Machine-learning estimates, not calculations

diamond-cubic Ge in #227, Al–In defect pair (Al<sub>Ge</sub>–In<sub>Ge</sub>)
functional: ML-HSE06
remark: shallow levels aren't counted
acceptor ionization energy (-/0): 0.15 eV